Neural-network predictions for possibly hypothetical materials:

With ML-r2SCAN meta-GGA, we obtain for Cs1 Nb3 O8 (Cmcm, no. 63) an effective mass of a hole (m*_h) of 5.4 m_e.
Calculations on the (100) facet of Br1 O4 Th1 V1 (C2/m, no. 12) (from the bulk band edges) with ML-HSE06 hybrid DFT yield a VBM depth below vacuum of 8.27 eV.
Calculations on Bi1 F4 Li1 (P2₁/c, no. 14) with ML-r2SCAN meta-GGA yield an ε_s of 21.3.
With ML-r2SCAN on a learned potential's paths, we obtain for V_Sc migration in Nb1 O4 Sc1 (P2/c, no. 13) (ion charge: 3, path: the easiest) a barrier height for migration of 2.34 eV.
Calculations on the SrTiₓGe₁₋ₓO₃ (x = 0.25)/BaₓSr₁₋ₓTiO₃ (x = 0.5) heterojunction, (001) orientation, at the in-plane lattice constant of YInO₃ with an ML model of a dielectric-dependent hybrid + SOC (remark: this method failed a lab check) yield a conduction-band edge of Ba₀.₅Sr₀.₅TiO₃ above that of SrTi₀.₂₅Ge₀.₇₅O₃ of -0.37 eV.
With ML-r2SCAN+rVV10, we obtain for Cd1 Sb1 Se1 (C2, no. 5) an estimated E_g of 0.44 eV.
With ML-r2SCAN meta-GGA, we obtain for the (010) facet of Co7 Fe4 Mn5 U2 (Pm, no. 6) a surface formation energy of 2.16 J/m².
With ML-r2SCAN meta-GGA, we obtain for the (101) facet of Ge2 Pd2 Sr1 (I4/mmm, no. 139) a surface formation energy of 0.99 J/m².
Calculations on Cr on Hf's site in HfCe3O8 (I-42m) (in the growth that favours it most) with ML-r2SCAN with HSE06 band edges (remark: further charges may be stable) yield a midgap formation energy of 1.52 eV.
Calculations on C16H10ClN3O2Zn (P21/m) with ML-r2SCAN+rVV10 (remark: without LO-TO splitting) yield a top zone-centre optical mode of 3318 cm-1.
With ML-r2SCAN+rVV10 with HSE06 band edges, we obtain for monolayer PbI2 on Au(100) (remark: this method failed a lab check) a Schottky barrier height for electrons of 0.24 eV.
With ML-r2SCAN with HSE06 band edges, we obtain for NiB on top of GaN (0001) (remark: this method failed a lab check) a Schottky barrier height for electrons of 1.40 eV.
With ML-r2SCAN with HSE06 band edges, we obtain for S substituting for P (S_P) in P4 Si3 (P4̄3m, no. 215) (remark: further charges may be stable) a trap level E_t − E_v (+1/0) of 0.92 eV.
Calculations on Ba1 F6 Hf1 (R3̄, no. 148) with ML-r2SCAN meta-GGA yield an ε_s of 9.9.
Calculations on Rh (111) deposited on KTaO₃ (110) with ML-r2SCAN+rVV10 with HSE06 band edges yield a Schottky barrier height for electrons of 0.07 eV.
With ML-r2SCAN+rVV10, we obtain for Mg6 S5 Te1 (P3m1, no. 156) a B_0 of 56 GPa.
With ML-r2SCAN meta-GGA, we obtain for Ni5 Ta2 V2 Zn1 (I4₁22, no. 98) an ω_p of 2.47 eV.
Calculations on the (110) surface of MnInCrS4 (P4122) with an ML model of the study of adsorption in HSE06+D4 (starting from r2SCAN's structures) yield an energy change on fluorine adsorption using the HSE06 hybrid functional with Grimme's D4 dispersion of -0.14 eV.
Calculations on Zr substituting for Ga (Zr_Ga) in Ga2 O4 Sr1 (Pnma, no. 62) with ML-r2SCAN with HSE06 band edges (remark: further charges may be stable) yield a trap level E_t − E_v (+1/0) of 4.65 eV.
With ML-r2SCAN+D3, we obtain for amorphous As₆₀S₄₀ (at.%) (remark: a learned potential made the glass) an estimated band gap excluding tail states of 1.72 eV.
With ML-r2SCAN meta-GGA, we obtain for the (001) surface of Lu16O15Se8S (Cm) a surface formation energy of 0.77 J/m².
Calculations on amorphous Mg₉Sb₆Se₇₁O₁₄ with ML-r2SCAN+rVV10 (remark: a learned potential made the glass) yield an energy of formation ΔE_f of -0.33 eV/atom.
With ML-r2SCAN+rVV10 with HSE06 band edges, we obtain for ZnGeP₂ (110) (I4̄2d)/Cu₃TaTe₄ (110) (P4̄3m), coincidence cell 2 a valence-band edge of ZnGeP₂ above that of Cu₃TaTe₄ of -0.25 eV.
Calculations on Cs1 Pt1 Rb1 Te2 (Imm2, no. 44) with ML-HSE06 with spin-orbit coupling yield an estimated E_g of 1.54 eV.
With ML-r2SCAN meta-GGA, we obtain for Ge4 In4 La5 Y6 (Cmmm, no. 65) an estimated E_g of 0.00 eV.
Calculations on a Rb-on-In antisite (Rb_In) in Bi2 In1 Rb3 (Ibam, no. 72) with ML-r2SCAN with HSE06 band edges (remark: further charges may be stable) yield a trap level E_t − E_v (0/-1) of 0.33 eV.
Calculations on Ga1 Hf3 N2 (P6₃/mmc, no. 194) with ML-r2SCAN meta-GGA (remark: without LO-TO splitting) yield a top zone-centre optical mode of 541 cm-1.
Calculations on Cs3 F7 Tc1 (P4/mbm, no. 127) with ML-r2SCAN meta-GGA yield a clamped-ion dielectric permittivity ε(∞) of 2.39.
Calculations on amorphous Al₂O₃ covered by NiMo with ML-r2SCAN meta-GGA (remark: a learned potential made the glass; this method failed a lab check) yield a gate electrode EWF of 4.24 eV.
Calculations on O10 Sn3 Ti2 (Pnna, no. 52) with ML-r2SCAN+U (remark: without LO-TO splitting) yield a top zone-centre optical mode of 816 cm-1.
Calculations on Cs2GeB4S9 (C2) with ML-r2SCAN+rVV10 (remark: without LO-TO splitting) yield a top zone-centre optical mode of 867 cm-1.
Calculations on amorphous (Nb₂O₅)₀.₄₅₁(P₂O₅)₀.₃₁₉(CaO)₀.₂₃ with ML-r2SCAN+rVV10 (remark: a learned potential made the glass) yield a dens. of 3.60 g/cm3.